Rough figures, taken from calculations and perturbed at random

approximate HSE predicts that a defect pair of La on the Zr site and Sr on the Zr site (La_Zr–Sr_Zr) in monoclinic ZrO2 (remark: the host may rearrange around La_Zr–Sr_Zr(0); the host may rearrange around La_Zr–Sr_Zr(-1)) has a (0/−) thermodynamic transition level below the conduction band edge of 4.08 eV.